# Surrogate-model predictions

Tl2CuAsO4 (space group P21/c) by ML-r²SCAN => static dielectric constant ε_0 16